Compound  Space group  Method  Result
Ra2CdO2Br2  P-1  ML-r²SCAN+rVV10  largest phonon frequency in the Brillouin zone 549 cm^-1
Eu2FeSi2O7  C2/c  ML-DFT (r2SCAN)  Debye characteristic temperature from the first moment of the phonon spectrum 779 K